Formula; Symmetry; System; Theory; Lattice heat diffusivity [mm²/s]
Ag14HgPd7F30; C2/m, monoclinic; at 300 K; ML-r2SCAN; 0.34
CaAg2ZnF8; P-1, triclinic; at 300 K; ML-r2SCAN; 0.6
C18H16N6; P21/c, monoclinic; at 300 K; ML-r2SCAN; 1.0
Ca3InP3; Pnma, orthorhombic; at 300 K; ML-r2SCAN; 1.4
Cu2Ti2GeO8; Amm2; at 300 K; ML-r2SCAN+U; 2.1
BaGe2S3; P41212, tetragonal; at 300 K; ML-r2SCAN; 0.6
RaZnO2; Cmmm, orthorhombic; at 300 K; ML-r2SCAN; 1.8
GaAlSe3; Cmc21, orthorhombic; at 300 K; ML-r2SCAN+rVV10; 3.5
SiPbS3; C2/m, monoclinic; at 300 K; ML-r2SCAN+rVV10; 0.6
AlGeS3; P-31m, trigonal; at 300 K; ML-r2SCAN+rVV10; 6
Ra3Fe2TiO9; P63mc, hexagonal; at 300 K; ML-r2SCAN+U; 1.3
Fe2SeO6; P321, trigonal; at 300 K; ML-r2SCAN; 2.8